## largely disordered ScNi/HfO₂, with 4.5 interfacial O atoms per nm²
ML-DFT-r2SCAN results
remark: a learned potential made the glass
W_sep (unrelaxed): 4.0 J/m^2

## crystalline CuZrN₂/HfSiO₄
ML-DFT-r2SCAN results
remark: a learned potential made the glass
W_sep (unrelaxed): 1.5 J/m^2

## Rh₃Ti/HfO₂
ML-DFT-r2SCAN results
remark: a learned potential made the glass
W_sep (unrelaxed): 2.3 J/m^2

## HfY/HfSiO₄
ML-DFT-r2SCAN results
remark: a learned potential made the glass
W_sep (unrelaxed): 2.9 J/m^2

## largely disordered TaY/ZrO₂
ML-DFT-r2SCAN results
remark: a learned potential made the glass
W_sep (unrelaxed): 4.8 J/m^2

## crystalline Zr₃Ta/HfO₂
ML-DFT-r2SCAN results
remark: a learned potential made the glass
W_sep (unrelaxed): 3.9 J/m^2

## Ta₃Zr/Al₂O₃
ML-DFT-r2SCAN results
remark: a learned potential made the glass
W_sep (unrelaxed): 3.3 J/m^2

## crystalline Hf3TaN4 on amorphous ZrO2
ML-DFT-r2SCAN results
remark: a learned potential made the glass
W_sep (unrelaxed): 1.6 J/m^2